Machine-learning estimates, not calculations

{"compound": "m-HfO2", "system": "interstitial Co next to a N interstitial", "method": "ML-HSE06", "remark": "shallow levels aren't counted", "ε(+2/+1) referenced to the valence band edge [eV]": 2.11}